Formula; Symmetry; Case; Functional; Change in net magnetisation [μB]
orthorhombic In2Al; Pnma, no. 62; v_In (q = 0), In-rich; ML-DFT-r2SCAN; 0.01